Estimates, from a fitted model

# ML-estimated atomic volume Ω [Å³/atom]; ML-estimated melting point [K]; ML-estimated modulus of compression [GPa]
Ag3Nd2KTe5 is 30.5, 1200, 36.8
CeMg18Si3Ni2Ge8 is 19.52, 1200, 67
ZnNa2C2O6 is 10.77, 940, 64
cubic Cs1.95Rb0.05BiAgCl6 (No. 225) is 31.6, 810, 27.0
CuAs2S4 is 21.9, 670, 20.9
H5SAuC5NCl is 12.90, 540, 12.7
Fe4Zn3Si3SO12 is 13.17, 1600, 116
Fe2O9P2Si6 is 13.46, 1500, 94
Lu2Si5Co3 is 14.40, 1700, 155
Dy6BaH2O4 is 17.33, 1900, 96
MoH6Zr2Se2ClO is 14.93, 870, 30.9
SnInCe is 27.9, 1400, 58
hexagonal Ce2Rb3C4O12F (No. 194) is 14.26, 1200, 54
Tl0.06Zn0.94 is 15.82, 750, 72
SmZrGe is 23.5, 2100, 80
Ag2Mg3Li3 is 18.47, 760, 37.0
Ba2DyO6Ta is 15.15, 2900, 155
DyAs2 is 21.5, 1600, 80
tetragonal Mo2Bi4Tl (No. 139) is 26.1, 950, 51
Bi4Rb2S7 is 28.7, 990, 29.3
HgH10N2Br4O is 14.38, 470, 16.3
Fe2Dy2S5 is 19.41, 1700, 83
Cr2ScDy4RbO14 is 13.91, 1800, 104
K6Ti2Sb3I3O22 is 15.74, 1100, 49.3